In place of calculations or measurements, all entries below give a machine-learned model's estimate of what the named method would yield. Some random noise has been added.

Density functional theory with ML-estimated HSE06 puts the binding energy (positive if they attract) (between neutral defects) for a vacancy–H defect pair (V_Zn–H_S) in zinc-blende ZnS (F-43m) at about 1.9 eV.
Applied to a vanadium interstitial adjacent to substitutional Pd in cubic C (carbon) (No. 227), ML-estimated HSE06 gives the complex binding energy for neutral defects (positive means attraction) as 5.0 eV.
Applied to a pair made of a substitutional beryllium impurity at the germanium site and a substitutional nickel impurity at the silicon site in zinc-blende Si₀.₅Ge₀.₅ (atomically ordered alloy), ML-estimated HSE06 gives the pairing energy (neutral pair from neutral constituents, positive = bound) as 0.2 eV.
Within ML-estimated HSE06, the binding energy (neutral defects, > 0 is attractive) for a nearest-neighbor P(Cd)–C(Cd) pair in cadmium telluride comes to 0.8 eV.
For the nickel(111)-on-zirconia(001) (tetragonal zirconia structure) interface carrying C impurities at 7.7e14 cm⁻² (remark: this method failed a lab check: a work of adhesion's change between two substrates), the work of adhesion (energy per area to part the interface into relaxed surfaces, leaving the impurity where the energy is lower) at the ML-estimated r2SCAN+rVV10 level of theory is 0.94 J/m2.
ML-estimated r2SCAN | an interface between gallium oxide and silicon(100) containing Ga occupying one Si site (remark: an idealized interface; a learned potential made the glass) | best-site segregation energy | about 0.28 eV
ML-estimated HSE06 | the complex formed when an extra B atom between lattice sites joins the vacancy-centred AlV cluster in diamond cubic Si (Fd-3m) | incremental binding energy (separate cluster and interstitial minus the combined complex, all neutral) | 6.2 eV
With ML-estimated HSE06, the trapping energy (energy released when the neutral cluster binds one more neutral interstitial) for an interstitial Cl atom held at the P4V complex in diamond-cubic germanium is 2.4 eV.
What does ML-estimated HSE06 give for the pairing energy for neutral pair from neutral constituents (positive if bound) of a substitutional nickel impurity at the cerium site neighboring a substitutional hydrogen impurity at the oxygen site in fluorite ceria? 0.7 eV.
The ML-estimated r2SCAN+rVV10 value of the relaxed separation work (lower of the values for leaving the impurity on the film or on the substrate) for an overlayer of titanium nitride (001) on tungsten monoboride (112) (α-MoB structure) with Al at 2.6 atoms per nm² at the buried interface (remark: this method has passed no lab check, and failed one on pairs that react) is 1.71 J/m2.
[ML-estimated r2SCAN] The relaxed work of adhesion for the AgMg(110)/ditungsten boride (101) (CuAl2 structure) stack with an amount of C equivalent to 1.00 ML between the layers (remark: not checked against measurements) is 1.3 J/m2.
The ML-estimated r2SCAN data give the dopant segregation energy (best interface site relative to the semiconductor interior, negative if the interface is preferred) for Mg on the Si sublattice at the trivanadium silicide/SiGe(110) interface (remark: an idealized interface) as about -1.2 eV.
For aluminum(111) in contact with Al-terminated aluminum diboride (0001) (aluminium diboride structure) across an interface containing 7.5e14 atoms/cm² of H (remark: this method has passed no lab check, and failed one on pairs that react), ML-estimated r2SCAN+rVV10 gives the impurity-modified work of separation as 1.11 J/m2.
With ML-estimated HSE06, the complex binding energy (neutral defects, positive means attraction) for interstitial N next to interstitial Sc in zinc-blende SiGe (F-43m, an ordered alloy) is 2.82 eV.
